A fitted model's guesses for materials that may not exist (not calculations):

AgMg (110)/Mo2N (101)
functional: ML-r2SCAN+rVV10
remark: this method failed a lab check
interfacial cleavage energy: 2.29 J m⁻²

rhombohedral Ta9Co6RePd2 [R-3m]
functional: ML-DFT-r2SCAN
G-modulus: 81 GPa

amorphous B0.78Sr0.22O0.44N0.633
functional: ML-r2SCAN+rVV10
remark: a learned potential made the glass
formation energy: -1.76 eV per atom

tetragonal Ba4Co2As2Te3 [I4/mmm]
functional: ML-DFT-HSE06
estimated Eg: 0.28 eV

Ca2In2HBr4F5 [Ibam]
functional: ML-r2SCAN+rVV10
hole effective mass mh*: 2.73 m0

Mg4CuAu5 [P4/mmm]
functional: ML-DFT-PBEsol
room-temperature resistivity: 6.5 μΩ·cm

Al [P63/mmc], dilute Fe solute
functional: ML-DFT-r2SCAN
solution energy relative to the elemental solute: -0.31 eV

ScIr on Ge(110)
functional: ML-r2SCAN with HSE06 band edges
remark: this method failed a lab check
ΦBn: 0.39 eV

CoAl (110)/TaN-terminated ε-TaN-type TaN (11−21)
functional: ML-r2SCAN+rVV10
remark: this method failed a lab check
interfacial cleavage energy: 3.13 J m⁻²

CrB-type NiB (010) on top of rhombohedral Ga2O3 (01-12)
functional: ML-r2SCAN+rVV10 with HSE06 band edges
remark: this method failed a lab check
ΦBn: 1.40 eV

amorphous Sc0.5Sr0.5O1.07N0.12 on GaN
functional: ML-r2SCAN with hybrid band edges
remark: a learned potential made the glass; this method failed a lab check
conduction band offset (Sc0.5Sr0.5O1.07N0.12 minus GaN): 1.44 eV

(110) orthorhombic Lu2CdSe4 surface [Imma]
functional: ML-r2SCAN+rVV10
surface energy γ: 0.70 J m⁻²